| crystal | symmetry | theory | electronic density of states at the Fermi level N(EF) [per eV per atom] |
|---|---|---|---|
| Ti3Pd4Al | No. 123 | ML-r2SCAN meta-GGA | 0.77 |
| Si2TiAl9 | P4/mmm | ML-r2SCAN meta-GGA | 0.432 |
| OsBBi | Pc | ML-r²SCAN+rVV10 | 0.262 |
| MoRu6In5 | Immm | ML-r2SCAN meta-GGA | 0.468 |